crystal & space group & method & result \\
\hline
Cr3IrAl2N & Fd-3m & ML-r2SCAN & transverse speed of sound 3.94 km s⁻¹ \\
cubic PtRuAg2 & Fm-3m, cubic & ML-r2SCAN & bulk modulus 176 GPa \\
monoclinic Fe2CuMoH2O3F6 & P2_1/m, monoclinic & ML-r²SCAN and HSE06 & lattice contribution to the static dielectric constant 6.7 \\
rhombohedral Hf3Rh3Sn2 & R32, rhombohedral & ML-r2SCAN & reflectivity (633 nm) 49.3 % \\